* Li3As11 (R-3), neutral Va_{Li}, Li-rich: ML-r2SCAN+rVV10 energy of formation 2.2 eV